Learned estimates of DFT results (not calculations)

[ML-r²SCAN] Ca3Pt3In in Cmcm, (011) surface: DFT-r2SCAN adsorption energy of atomic oxygen = -1.2 eV
[ML-r²SCAN+rVV10 with HSE06 band edges] Ga(010)–HfO₂(110) (polar orthorhombic hafnia structure) interface: electron injection barrier = 2.3 eV